Surrogate-model predictions

According to ML-HSE06, the Ag-on-Hf substitution in the first coordination shell of Ti on the Hf sublattice in monoclinic HfO2 (remark: shallow levels aren't counted) has a 0/-1 charge-state transition energy above the VBM of 0.84 eV.